Estimates, from a fitted model

ML-estimated melting temperature [kelvin]
Li3ReO5: 1100
YSbIr: 2000
LaSeBr: 1500
MnPtP: 1300
RePt: 2600
Ru3B (space group Pnma): 1900
SnHgH2S4: 730
SrGa2S6Ge: 1200
Er4P6S21: 1100
CsMg2: 640
AsSe2: 630
CrGa2: 1000
IrO(SO4): 880
EuSn (space group P63/mmc): 1500
Ni2O: 1500
BrCl5: 190
CBr3: 270
TaIrGa: 1900
MnNRh: 1500
Li5Br2: 770
CoTe5: 840
Cd3PtS4: 1400
LaIr: 1800
Ta3Si4: 2200